Surrogate-model predictions for known or invented materials:

## Ca4 Ir1 O6 (space group R-3c)
ML-r²SCAN results
orientation-averaged linear expansion coefficient α(300 K): 12.0 10⁻⁶/K

## Ca3SiO (space group Pnma), La on Ca's site
ML-HSE06 results
remark: further charges may be stable
ε(+/0) − E_v: 0.60 eV